Estimates, from a fitted model

Columns: ML-estimated forbidden gap [eV]; ML-estimated heat of formation [eV/atom]
NaPPbO4: 4.42, -2.20
Bi5.6Sb2.4Te7Se5: 0.22, -0.20
LiK2ZnO2: 3.13, -1.56
CaMg1.9Zn0.1N2: 3.21, -1.00
Cd0.2Mg0.8Ga2Se4: 2.75, -0.92
Be2SbPSe5: 1.78, -0.49
Ni2Bi2O5: 2.05, -1.23
AlP0.8Sb0.2: 1.86, -0.66
Bi0.47Sb1.53Te3: 0.17, -0.13
Tb0.94Ho0.06Ga3O6: 4.65, -2.68
Cu2O2.96F0.04: 1.01, -0.55
Be3Si6Bi2O18: 4.92, -2.75
KTmSe4: 1.69, -1.30
CdC6O4N8K0.6Na5.4: 4.41, -0.72
MgLuCuSe3: 2.08, -1.39
KSb(TeO4)2: 3.20, -1.45
LaV2Bi0.96Y0.04O8 (I4_1/amd): 2.64, -2.58
Mg0.16Mn0.84GeN2: 2.79, -0.46
Ga0.68In0.32As0.7P0.3: 1.44, -0.41
CsCl0.92F0.08O4: 7.50, -0.77
La4GaSbS9: 2.27, -1.85
Zn2Ge2AsP3: 1.88, -0.26
GeNF: 4.24, -1.23
Sr0.98Ba0.02S: 4.28, -2.45
NdCuTeO0.96S0.04: 2.23, -1.96
Fe1.07Te0.75O0.25: 0.61, -0.38
MoCl2O2: 2.82, -1.48
As0.81P0.19: 0.32, 0.00
Ba2YbSbSe5 (Cmc2_1): 1.47, -1.65
SmZrNbO6: 4.04, -3.49
Ca0.05Sr0.95AgP: 1.13, -0.81
P3Mn2Se2: 1.20, -0.51